Rough figures, taken from calculations and perturbed at random

cubic In2O3, hafnium at an indium site paired with a Ti_In substitution | approximate HSE06 | binding energy (positive if they attract) (Hf_In(+1) + Ti_In(+1) → Hf_In–Ti_In(+2)): -0.55 eV
monoclinic HfO2 in P21/c, C_O-La_Hf complex | approximate HSE06 | association energy for C_O(+3) + La_Hf(-1) → C_O–La_Hf(+2): 1.06 eV